Values estimated by a neural network for possibly hypothetical materials (not first-principles results):

With ML-r2SCAN, quasi-harmonic to first order, we obtain for LiZn2AlS4 [I-42m, tetragonal] a mean linear thermal expansion coefficient at room temperature from r2SCAN of 7.7 ppm/K.

With ML-r²SCAN, we obtain for Ca7Cu8WSe14O4 [C2, monoclinic] an average linear thermal expansion coefficient at room temperature of 14.0 ppm/K.

With ML-r²SCAN, we obtain for Ni3Ge [Pm-3m, cubic] an average linear thermal expansion coefficient at room temperature of 12.2 ppm/K.

With ML-r2SCAN, quasi-harmonic to first order, we obtain for CoFeO2(OH)2 [P4, tetragonal] a mean linear thermal expansion coefficient at room temperature from r2SCAN of 9.1 ppm/K.

With ML-r2SCAN+rVV10, we obtain for PbAu2S2 [I41/amd, tetragonal] an average linear thermal expansion coefficient at room temperature of 9.3 ppm/K.

Calculations on Hf16AlGa3C6Se4N2 [P-6m2, hexagonal] with ML-r2SCAN, quasi-harmonic to first order yield a mean linear thermal expansion coefficient at room temperature from r2SCAN of 7.4 ppm/K.

With ML-r2SCAN+U, we obtain for Sr2NiWO6 [Fm-3m, cubic] an average linear thermal expansion coefficient at room temperature of 10.0 ppm/K.

Calculations on Ti2Nb2Zn3Ge6Au3 [P21/m, monoclinic] with ML-r2SCAN, quasi-harmonic to first order yield a mean linear thermal expansion coefficient at room temperature from r2SCAN of 13.1 ppm/K.

With ML-r2SCAN, quasi-harmonic to first order, we obtain for BaPbF4 [I41/amd] a mean linear thermal expansion coefficient at room temperature from r2SCAN of 20.2 ppm/K.

With ML-r²SCAN, we obtain for Al2Cu3SiGeO9 [R3m] an average linear thermal expansion coefficient at room temperature of 5.1 ppm/K.

With ML-r2SCAN, quasi-harmonic to first order, we obtain for ZnCd2Si3N6 [I41/a, tetragonal] a mean linear thermal expansion coefficient at room temperature from r2SCAN of 4.5 ppm/K.

Calculations on Sr7CaBr8F8 [P-1, triclinic] with ML-r²SCAN yield an average linear thermal expansion coefficient at room temperature of 21.9 ppm/K.